{"compound": "CaMg4In8", "space_group": "I4/mmm", "system": "(111) surface", "method": "ML-r²SCAN", "surface energy γ [J/m2]": 0.52}